Neural-network predictions for materials that may not exist (not calculations)

ML-r2SCAN+rVV10 run on TiGe2(010)/LaMg(100) junction finished: contact potential = 2.2 eV